Surrogate-model predictions

* Ce(111) on OsB2(210) (ruthenium diboride structure): estimated r2SCAN+rVV10 (remark: this method has passed no lab check, and failed one on pairs that react) interfacial work of separation 3.81 J/m^2
* NbBO$_{4}$(110) [I4$_{1}$/amd]/germanium monosulfide (100) [Pnma] junction: estimated r2SCAN+rVV10 interfacial work of separation 0.25 J/m^2
* film of palladium(001) on polar orthorhombic hafnia-structured hafnium oxide (110): estimated r2SCAN+rVV10 (remark: this method failed a lab check: a work of adhesion's change between two substrates) interfacial work of separation 1.62 J/m^2
* nickel(110) [Fm-3m]/AgYTe$_{2}$(100) [P-42$_{1}$m] junction: estimated r2SCAN+rVV10 (remark: this method failed a lab check: work of separation) interfacial work of separation 2.04 J/m^2